cubic CoSi₂(111)/tetragonal GeO₂(101) interface by ML-r²SCAN+rVV10 (remark: this method failed a lab check) => work of separation 2.07 J/m^2
Y₃Zn₃Ge₂SbO₁₄ (space group P321) by ML-r²SCAN => hole effective mass m_p* 5.1 mₑ
β-Al0.5In0.25Ga1.25O3/β-In0.5Ga1.5O3 on β-Ga2O3(010) by an ML model of a dielectric-dependent hybrid+SOC (remark: this method failed a lab check) => conduction band lineup (second layer measured from the first layer) -0.72 eV
AlNbO₃ (space group P321) by ML-r²SCAN => ε_elec from r2SCAN 6.86